Rough figures, taken from calculations and perturbed at random.

At the approximate DFT-r2SCAN level, the upper bound on the 3D migration barrier for As diffusing interstitially in orthorhombic Si2N2O (q=-1) is about 4.1 eV.
In this work, the upper bound on the 3D migration barrier for Br diffusing interstitially in α-quartz GeO2 (q=+1) at the approximate DFT-r2SCAN level is 1.4 eV.
The approximate DFT-r2SCAN upper-bound estimate of the (0 1 0) in-plane migration energy barrier for Ca diffusing interstitially in polar orthorhombic HfO2 (q=+2) (remark: r2SCAN's barrier changed by +0.47 eV from the smaller supercell to the larger, so it may not be converged in the cell's size) is 2.4 eV.
Turning to N migration by the interstitial mechanism in ZrO2 (P21/c, monoclinic, charge -3) (remark: The r2SCAN search in 96 sites also met a path whose top is at only about 1.2 eV), the approximate DFT-r2SCAN upper bound on the 3D migration barrier amounts to 2.83 eV.
The entry for Fe diffusing interstitially in 4H-SiC (q=+2) (remark: At the highest saddle the closed shell isn't the lowest electronic state; If the spin changes on the way, to 4 unpaired electrons, the barrier in r2SCAN could be as low as 2.48 eV; If the spin changes on the way, to 4 unpaired electrons, the barrier in HSE06 could be as low as 2.27 eV; If the spin changes on the way, to 2 unpaired electrons, the barrier in r2SCAN in the smaller cell could be as low as 2.63 eV) records the approximate DFT-r2SCAN upper bound on the 3D migration barrier as 3.30 eV.
The approximate DFT-r2SCAN prediction for the upper bound on the 3D migration barrier of In migration by the interstitial mechanism in HfO2 (P21/c, monoclinic, charge +3) is 2.6 eV.
Result for Na diffusing interstitially in wurtzite AlN (q=+1) (remark: r2SCAN's barrier changed by +0.40 eV from the smaller supercell to the larger, so it may not be converged in the cell's size), approximate DFT-r2SCAN level, upper bound on the 3D migration barrier: 2.9 eV.
Evaluating the upper-bound estimate of the (2 0 -1) in-plane migration energy barrier for Cu diffusing interstitially in θ-Al2O3 (q=+1) with approximate DFT-r2SCAN gives 1.81 eV.
For the upper bound on the 3D migration barrier for Ge migration by the interstitial mechanism in InGaZnO4 (P2/m, ordered crystalline, charge +4) (remark: In r2SCAN a form with the displaced host atom further from the guest, or the host further rearranged, lies up to 0.9 eV below the lowest compact form), the approximate DFT-r2SCAN value is about 2.99 eV.
Using approximate DFT-r2SCAN, we find that the upper-bound estimate of the (0 0 1) in-plane migration energy barrier for vacancy-assisted diffusion of substitutional Zr on Ga sites in β-Ga2O3 (q=-2) (remark: r2SCAN's barrier changed by -0.36 eV from the smaller supercell to the larger, so it may not be converged in the cell's size) is 3.63 eV.
Evaluating the upper-bound estimate of the (0 0 1) in-plane migration energy barrier for vacancy-assisted diffusion of substitutional Sn on Ga sites in β-Ga2O3 (q=-2) (remark: r2SCAN's barrier changed by -0.33 eV from the smaller supercell to the larger, so it may not be converged in the cell's size) with approximate DFT-r2SCAN gives 3.53 eV.
In this work, the upper bound on the 3D migration barrier for B diffusing interstitially in orthorhombic YF3 (q=+3) at the approximate DFT-r2SCAN level is 1.1 eV.
For Pt diffusing interstitially in rhombohedral YOF (q=0), the upper bound on the 3D migration barrier at the approximate DFT-r2SCAN level of theory is 2.15 eV.
The upper bound on the 3D migration barrier obtained with approximate DFT-r2SCAN for Ta migration by the interstitial mechanism in AlN (P63mc, wurtzite, charge +2, unpaired electrons: 1) is about 1.69 eV.
